{"formula": "hexagonal AuLuGe", "sg": "P6₃mc, hexagonal", "xc": "ML-r2SCAN", "formation energy per atom [eV/atom]": -0.83}
{"formula": "orthorhombic ScYS₂Br₂", "sg": "Pmm2, orthorhombic", "xc": "ML-r2SCAN+rVV10", "formation energy per atom [eV/atom]": -2.22}
{"formula": "In7Y16AlN24", "sg": "Pm", "xc": "ML-HSE06", "formation energy per atom [eV/atom]": -1.16}
{"formula": "orthorhombic AlMg₃Sr₆Sb₃As₁₀", "sg": "Cmc2₁, orthorhombic", "xc": "ML-r2SCAN", "formation energy per atom [eV/atom]": -0.99}
{"formula": "triclinic Bi₃SbTeH₂Se₄S₂", "sg": "P1, triclinic", "xc": "ML-r2SCAN+D4", "formation energy per atom [eV/atom]": -0.33}
{"formula": "orthorhombic FeAl₁₀Ti₂Y", "sg": "Pmma, orthorhombic", "xc": "ML-r2SCAN", "formation energy per atom [eV/atom]": -0.38}
{"formula": "ZrCo2Ge2", "sg": "I4/mmm", "xc": "ML-r2SCAN", "formation energy per atom [eV/atom]": -0.40}
{"formula": "Hf2MoSn", "sg": "Cmcm", "xc": "ML-r2SCAN", "formation energy per atom [eV/atom]": -0.29}